Predictions of a model fitted to DFT:

AgLiO5Th2 (#140) by ML-r²SCAN => cohesion energy 6.36 eV per atom
As2BK3 (#15), H interstitial (H_i) by ML-DD-RSH-CAM (remark: further charges may be stable) => (+/0) defect level below the bottom of the conduction band 1.78 eV
AsF6FeK (#5) by ML-r²SCAN+U => P-wave velocity V_P 3.57 km/s
C5H9NOSe (#14) by ML-r²SCAN+rVV10 shifted to the HSE06 gap => Abbe no. 27.6
SrAsO2F (P21/m) by ML-r²SCAN => estimated slope of E_g versus the natural logarithm of volume 2.06 eV
AgAlLi2O4 (#10) by ML-r²SCAN => estimated direct band gap 1.38 eV
Ga5RuSc6 (#65) by ML-r²SCAN => cohesion energy calculated with SO coupling 4.32 eV per atom
MgZn4Se5 (R3m) by ML-r²SCAN+rVV10 and r²SCAN => largest shear piezoelectric modulus d 1.85 pC/N
AsC5Ti6 (#194) by ML-r²SCAN => average volume per atom 11.2 A^3/atom
Cd2Nb2O7PoSr (#5) by ML-r²SCAN => r2SCAN band gap before spin-orbit correction 1.33 eV
Ir2RhSb4 (#12) by ML-r²SCAN => luminous transmittance T_lum for a 10 nm thin film 26.5 %
Sc2Ir2Au3Al (Cm) by ML-r²SCAN => electronic density of states at the Fermi level N(E_F) 0.393 per eV per atom